Rough figures, taken from calculations and perturbed at random

[approximate HSE06] monoclinic HfO2, N at a site normally held by O as a nearest neighbour of the C-on-O substitution (remark: C_O–N_O(+7) may not be converged; the host may rearrange around C_O–N_O(+5); a level of C_O–N_O may be missing): transition level above valence band (+7/+5) = -0.13 eV